Compound; Space group; System; Functional; Remark; Result
Pm-3m ErMg(110) on C2/c GdNbO4(110), fit 2; -; -; ML-r2SCAN+rVV10; this method failed a lab check; work of separation 1.65 J/m²
Pa2IrS6; P21/c; -; ML-r2SCAN+rVV10; -; bulk modulus 92 GPa
Mg3SrSe4; Pmn21; at 300 K; ML-r2SCAN+rVV10; -; isotopically pure lattice thermal conductivity 3.4 W/(m K)
LaIr5 on a c-BN(110) substrate; -; -; ML-r2SCAN with HSE06 band edges; this method failed a lab check; electron barrier 2.64 eV
PtZrB2Se6; R-3; neutral Se monovacancy (V_Se), Se-rich; ML-r2SCAN+U; -; formation energy 2.61 eV
calcium pyrotantalate (Ca2Ta2O7); Fd-3m; Ta self-interstitial (Ta_i), in the growth that favours it most; ML-r2SCAN with HSE06 band edges; further charges may be stable; formation energy with Fermi level in mid gap 0.60 eV
Ba0.5Sr0.5Zr0.5Hf0.5O3/PbHfxTi1−xO3 (x = 0.75) heterojunction on a (001) La0.5Bi0.5ScO3 substrate; -; -; an ML model of a dielectric-dependent hybrid + SOC; this method failed a lab check; hole barrier from the first layer into the second -1.33 eV
Al2Pd8Ni; F-43m; -; ML-r2SCAN; -; bulk modulus 174 GPa
amorphous Ga58Ge3Se29Te10; -; -; ML-r2SCAN+rVV10; a learned potential made the glass; formation energy -0.31 eV/atom
Rh2HoSi2; I4/mmm; -; ML-r2SCAN; -; formation energy -1.20 eV/atom
RhZrMg; P4/nmm; (001) surface; an ML model of the study of adsorption in HSE06 (starting from r2SCAN's structures); -; adsorption energy of O by HSE06 -1.56 eV
SnRb2O2; P2_12_12_1; at 300 K; ML-r2SCAN; -; isotopically pure lattice thermal conductivity 0.80 W/(m K)
Bi2Tl2Se3S3; Pnma; -; ML-HSE06; -; electronic permittivity 12.0
Pb3ZrHfBr3Cl11; Pnma; -; ML-r2SCAN; -; formation energy -1.71 eV/atom
strontium fluoride (110) (fluorite type)–platinum(111) interface; -; -; ML-r2SCAN+rVV10 with HSE06 band edges; -; electron barrier 5.29 eV
KxAg1−xSbO3 (x = 0.5)/KTaxNb1−xO3 (x = 0.75) heterojunction on a (001) KTaO3 substrate; -; -; an ML model of a dielectric-dependent hybrid + SOC; this method failed a lab check; hole barrier from the first layer into the second 0.56 eV